Machine-learned estimates follow: all values approximate what the named method would give, and none is a calculation or measurement. Some random noise has been added.

Turning to the S-N pair (S_{Ge}–N_{Ge}) in diamond-cubic germanium, the ML-HSE06 Eb for neutral defects (> 0 is attractive) amounts to 2.0 eV.
For the E_b for neutral defects (energy cost of separating the pair) of Fe on Ge's site next to interstitial Na in diamond-cubic Ge (Fd-3m), ML-HSE06 yields about 0.9 eV.
When a Be–Pd defect pair (Be(Ge)–Pd(i)) in Ge (germanium) is treated with ML-HSE06, the binding energy (positive if they attract) (between neutral defects) is about 1.33 eV.
At the ML-HSE06 level, the binding energy (positive if they attract) (between neutral defects) for interstitial Al next to interstitial Pd in diamond-cubic Ge (Fd-3m) is 1.3 eV.
